At the ML-r²SCAN level, Sr2CaSn2 (space group #12) shows a shear modulus G of 21 GPa.
According to ML-r²SCAN, Mg3AlO5 (space group #62) has a shear modulus G of 72 GPa.
According to ML-r2SCAN+rVV10, AgHgTeI (space group R3m) has a shear modulus G of 8 GPa.
According to ML-r²SCAN, Mg6Pd7Al16 (space group #225) has a shear modulus G of 59 GPa.
According to ML-r²SCAN, Ca5YS6 (space group #12) has a shear modulus G of 47 GPa.
According to ML-r2SCAN+U+rVV10, CrGe4O11 (space group I-4) has a shear modulus G of 17 GPa.
According to ML-r²SCAN, La3Cu2Zn (space group #65) has a shear modulus G of 21 GPa.
According to ML-r²SCAN, La2C3Ga4Al (space group P-1) has a shear modulus G of 59 GPa.
According to ML-r²SCAN, Fe3O2Cl2 (space group #14) has a shear modulus G of 23 GPa.
According to ML-r²SCAN, Ag3HfS4 (space group #215) has a shear modulus G of 7 GPa.
According to ML-r²SCAN, BaYSn2P2Pd8 (space group #12) has a shear modulus G of 35 GPa.
At the ML-r2SCAN+rVV10 level, ZnIn2SnAs4 (space group I-42m) shows a shear modulus G of 32 GPa.